Wherever a method is named below, the value is a machine-learned estimate of what it would give, not a calculation or measurement. Some random noise has been added.

The entry for an overlayer of Bi(0001) on ZrO2(001) (baddeleyite type) with hydrogen at 1.67 monolayer coverage at the buried interface (remark: not checked against measurements) records the ML-predicted r2SCAN meta-GGA relaxed interfacial work of separation as 0.13 J/m^2.
The entry for an interstitial titanium atom placed at the ScIr (relaxed from COD 1537629)-on-Si(110) interface (remark: an idealized interface) records the ML-predicted r2SCAN meta-GGA interface segregation energy (lowest-energy interface site minus semiconductor bulk site) as about -1.4 eV.
For the E$_{bind}$ for neutral defects (positive means attraction) for a nearest-neighbor O$_{i}$–Br$_{Te}$ pair in cadmium telluride (CdTe), the ML-predicted HSE06 hybrid DFT value is 1.5 eV.
As for the In$_{\mathrm{Al}}$-S$_{\mathrm{i}}$ complex in corundum (alumina), the binding energy (positive if they attract) (between neutral defects) with ML-predicted HSE06 hybrid DFT comes out at 1.32 eV.
If you need the solute segregation energy (energy with the dopant at its preferred interface site less that with it in the semiconductor) for a single iron interstitial at the interface of Zr2Cu on Si(001) (remark: an idealized interface), ML-predicted r2SCAN meta-GGA gives -2.4 eV.
For TiAl(101) bonded to HfO2(210) (polar orthorhombic hafnia type) with aluminum at an areal density of 5.3 nm^-2 in between (remark: this method failed a lab check: a work of adhesion's change between two substrates), the relaxed film-substrate work of separation expected from ML-predicted r2SCAN+rVV10 is 1.72 J/m^2.
The short answer is that the ML-predicted HSE06 hybrid DFT binding energy of the complex (neutral defects, energy cost of separating the pair) for S on As's site next to interstitial Au in CuAu-I ordered InGaAs2 (P-4m2, an ordered alloy) is about 0.6 eV.
Checked the ML-predicted r2SCAN meta-GGA film-substrate work of separation (including relaxation, with the impurity remaining on the surface where it is more stable) for Ta-terminated ε-Fe2N-type Ta2N(0001) coated with Au(111), with 0.54 ML of fluorine at the boundary (remark: not checked against measurements) and got 1.1 J/m^2.
As for an overlayer of Ir(111) on ZrO2(001) (baddeleyite type) with a sheet density of 7.5e14 chromium atoms per cm² at the buried interface (remark: this method failed a lab check: a work of adhesion's change between two substrates), the interfacial work of separation with ML-predicted r2SCAN+rVV10 comes out at about 2.5 J/m^2.
ML-predicted r2SCAN meta-GGA best-site segregation energy (interface minus semiconductor interior) for substitutional arsenic on the Si site at the buried interface of V3Ge-covered SiGe(001) (remark: an idealized interface): -1.32 eV.
Going by ML-predicted r2SCAN+rVV10, the relaxed work of separation for the Ba(110)/tungsten carbide-type MoC(10-10) interface after the addition of 9.4 atoms/nm² of carbon (remark: this method has passed no lab check, and failed one on pairs that react) should be 2.36 J/m^2.
What does ML-predicted r2SCAN meta-GGA give for the film-substrate work of separation (including relaxation, with the impurity remaining on the surface where it is more stable) of Co(0001) in contact with TiO2-terminated cubic perovskite-type SrTiO3(001) across an interface containing an amount of nitrogen equivalent to 2/3 ML (remark: not checked against measurements)? about 0.11 J/m^2.
Going by ML-predicted r2SCAN meta-GGA, the dopant segregation energy (positive if the dopant prefers the semiconductor interior to every interface site) for sulfur occupying one Si site located at the SiGe(001)/Y3Si5 boundary (remark: an idealized interface) should be -3.42 eV.
At the ML-predicted HSE06 hybrid DFT level, the binding energy (positive = bound) for neutral pair from neutral constituents for the manganese-lanthanum pair (Mn_i–La_C) in cubic C (Fd-3m, no. 227) is 5.98 eV.
For Nb3Ge on Si(111) with sodium at an interstitial site at the interface (remark: an idealized interface), the interfacial segregation energy expected from ML-predicted r2SCAN meta-GGA is -2.1 eV.
When a substitutional tellurium atom at an interface site in the CaSi (CrB type)/SiGe(001) stack (remark: an idealized interface) is treated with ML-predicted r2SCAN meta-GGA, the segregation energy per dopant atom is -3.08 eV.
Within the ML-predicted HSE06 hybrid DFT approximation, the binding energy E_b (isolated defects minus complex) for neutral defects for S in an interstitial position next to Co at a substitutional site in diamond-cubic germanium takes the value about 0.7 eV.
